Values estimated by a neural network for materials that may not exist.

BaSc5 [Cm]
functional: ML-DFT-r2SCAN
shear modulus: 21.5 GPa

amorphous Nb–As–P–Se (14 at.% Nb, 20 at.% As, 6 at.% P and 60 at.% Se)
functional: ML-DFT-r2SCAN
remark: a learned potential made the glass
static dielectric constant: 13.1